Neural-network predictions for possibly hypothetical materials:

| Crystal | Symmetry | Theory | Result |
|---|---|---|---|
| Mg2ZnF6 | No. 6 | ML-r2SCAN meta-GGA | ε_∞ (r2SCAN) 2.1 |
| NaZr2TiV5O12 | No. 2 | ML-HSE06, on the structure from r2SCAN+U | high-frequency dielectric constant (HSE06) 5.4 |
| Be3As2C6S6N4 | No. 1 | ML-r2SCAN+rVV10 and HSE06 | high-frequency dielectric constant 5.0 |
| KNdGe4Te4S3 | No. 4 | ML-r2SCAN meta-GGA | ε_∞ (r2SCAN) 8 |
| SrMg3(CO3)4 | Pmn21 | ML-r2SCAN meta-GGA | high-frequency dielectric constant 2.6 |
| Ba3Ge2ZrO9 | P-3m1 | ML-HSE06 hybrid DFT | high-frequency dielectric constant 4.3 |
| Li8V5S14 | No. 167 | ML-r2SCAN meta-GGA | ε_∞ (r2SCAN) 10 |
| CsNaHgF6 | P312 | ML-r2SCANh | high-frequency dielectric constant 2.3 |
| Zn2Er2Te5 | No. 217 | ML-r2SCAN meta-GGA | high-frequency dielectric constant 9 |
| Si2O3(CN2) | R32 | ML-HSE06 hybrid DFT | high-frequency dielectric constant 2.3 |
| NaInGa2Si2Te4 | No. 2 | ML-r2SCAN meta-GGA | ε_∞ (r2SCAN) 10 |
| Sr2Cd(BO3)2 | No. 68 | ML-r2SCAN0 | high-frequency dielectric constant 2.9 |
| RaSrAg4O4 | Pna21 | ML-r2SCAN meta-GGA | high-frequency dielectric constant 5.3 |
| KRb3Te2Se6 | P-3 | ML-r2SCAN meta-GGA | ε_∞ (r2SCAN) 4.6 |
| Eu6TeO12 | No. 148 | ML-PBEsol+U | high-frequency dielectric constant 5.0 |
| gadolinium aluminium garnet (Gd3Al5O12) | No. 230 | ML-r2SCAN meta-GGA | high-frequency dielectric constant 3.6 |
| strontium monoaluminate (SrAl2O4) | No. 15 | ML-r2SCAN meta-GGA | high-frequency dielectric constant 2.8 |
| Ag2Mg2Mo3O12 | No. 1 | ML-HSE06 hybrid DFT | high-frequency dielectric constant 3.5 |
| PbThBr6 | No. 163 | ML-r2SCAN meta-GGA | ε_∞ (r2SCAN) 3.9 |
| ordered ZnS0.25Se0.75 | No. 160 | ML-r2SCAN meta-GGA | ε_∞ (r2SCAN) 6.1 |
| HgBrF3 | No. 187 | ML-PBE0 | high-frequency dielectric constant 3.0 |
| Ca3Zr2O7 | No. 139 | ML-r2SCAN meta-GGA | ε_∞ (r2SCAN) 4.0 |
| trinickel bis(arsenate) (Ni3(AsO4)2) | No. 14 | ML-HSE06 hybrid DFT | high-frequency dielectric constant 3.5 |
| TlAgTi2V2O10 | Pna21 | ML-r2SCAN+U and HSE06 | high-frequency dielectric constant 4.6 |
| LaYCu2O2S2 | No. 99 | ML-r2SCAN meta-GGA | high-frequency dielectric constant 6.7 |
| ordered Cs0.5K0.5GaO2 | No. 36 | ML-r2SCAN meta-GGA | ε_∞ (r2SCAN) 3.0 |
| Cu2AsPSe2S2 | No. 1 | ML-r2SCAN meta-GGA | ε_∞ (r2SCAN) 11 |
| V4SiSe4S4 | No. 216 | ML-r2SCAN and PBEsol+U | high-frequency dielectric constant 12 |
| LiGeB3 | No. 166 | ML-r2SCAN meta-GGA | ε_∞ (r2SCAN) 7.5 |
| Y3W2SbO12 | Pbam | ML-HSE06 hybrid DFT | high-frequency dielectric constant 4.5 |
| Mg2Al2Se4S | P3m1 | ML-r2SCAN meta-GGA | high-frequency dielectric constant 5.2 |
| In5As3S3 | Pmm2 | ML-r2SCAN and r2SCAN+rVV10 | high-frequency dielectric constant 8 |